Wherever a method is named below, the value is a machine-learned estimate of what it would give, not a calculation or measurement. Some random noise has been added.

The ML-predicted HSE number for the binding energy for neutral defects (positive means attraction) of a complex of an interstitial boron atom and selenium at the silicon position in zinc-blende Si0.5Ge0.5 (ordered alloy) is 0.89 eV.
Going by ML-predicted HSE, the pair binding energy (positive means attraction) for neutral pair from neutral constituents for a complex of silicon-site lanthanum and interstitial copper in 4H-SiC should be about 2.79 eV.
Evaluating the binding energy (positive if they attract) (between neutral defects) for the Zr_Si-N_i complex in Si with ML-predicted HSE gives 2.5 eV.
The ML-predicted HSE result for the pairing energy (neutral defects, isolated defects minus complex) of the complex formed by gallium-site gold and gallium-site yttrium in zinc-blende GaSb (F-43m) is 0.86 eV.
With exchange and correlation described by ML-predicted HSE, the binding energy (positive if they attract) (between neutral defects) for Re on Ge's site next to interstitial Fe in zinc-blende SiGe (F-43m, an ordered alloy) is about 1.74 eV.
At the ML-predicted HSE level, the E_b for neutral pair from neutral constituents (positive means attraction) for the (Oᵢ + Pdᵢ) complex in zinc-blende CdTe (F-43m) is 1.2 eV.
Estimated work of adhesion (energy per area to part the interface into relaxed surfaces, leaving the impurity where the energy is lower) for the Rh(111)/YF<sub>3</sub>(010) interface with 10.8 C atoms per square nanometre (remark: this method failed a lab check: a work of adhesion's change between two substrates) (ML-predicted r²SCAN+rVV10): 0.25 J m-2.
The value we adopt for the ML-predicted r²SCAN interfacial work of separation of Ni(111) on polar orthorhombic hafnia-type ZrO<sub>2</sub>(100) with 13.0 atoms/nm² of H trapped beneath the film (remark: not checked against measurements) is 0.1 J m-2.
What does ML-predicted r²SCAN give for the relaxed work of separation (impurity left on the energetically preferred surface) of the Ba(110)/Zr-ended ZrB<sub>2</sub>(0001) interface after the addition of a sheet density of 1.9e14 H atoms per cm² (remark: not checked against measurements)? 1.4 J m-2.
Here the E<sub>bind</sub> (neutral pair from neutral constituents, positive if bound) for Be on Si's site next to Be on Si's site in zinc-blende SiGe (F-43m, an ordered alloy) is given by ML-predicted HSE as 0.69 eV.
The pair binding energy (energy released on pairing) for neutral pair from neutral constituents for Ag on Ge's site next to Nb on Ge's site in diamond-cubic Ge (Fd-3m), according to ML-predicted HSE, is about 1.1 eV.
At the ML-predicted r²SCAN level, the interfacial work of separation (both surfaces relaxed, impurity retained by the one that binds it more strongly) for YVO<sub>4</sub>(100) coated with Ru(0001), with 3/4 ML of Mn at the boundary (remark: not checked against measurements) is 1.4 J m-2.
Here the work of separation for Ag(111) on W<sub>2</sub>C(111) with O at an areal density of 7.1 nm^-2 between them (remark: this method has passed no lab check, and failed one on pairs that react) is given by ML-predicted r²SCAN+rVV10 as about 1.0 J m-2.
System: As on Ge's site next to interstitial Cl in diamond-cubic Ge (Fd-3m); functional: ML-predicted HSE; pair binding energy (neutral defects, energy cost of separating the pair): 0.8 eV.
The ML-predicted r²SCAN functional places the interfacial dopant segregation energy for an interface between CaGe and Si(001) containing interstitial Li (remark: an idealized interface) at about -0.3 eV.
ML-predicted HSE predicts the binding energy of the complex (positive if bound) for neutral defects for a N interstitial adjacent to a Cr atom occupying a Zr lattice site (N_i–Cr_Zr) in monoclinic ZrO2 to be 2.2 eV.
Using ML-predicted HSE, we find that the trapping energy (energy released when the neutral cluster binds one more neutral interstitial) for the vacancy-centred ZnV cluster in diamond cubic silicon (Fd-3m, no. 227) after capturing interstitial Ni is 2.7 eV.
As for a dopant-vacancy complex of composition S4V in diamond-cubic germanium after capturing one C atom in an interstitial position, the capture energy (drop in energy on adding one neutral interstitial to the neutral cluster) with ML-predicted HSE comes out at about 1.3 eV.
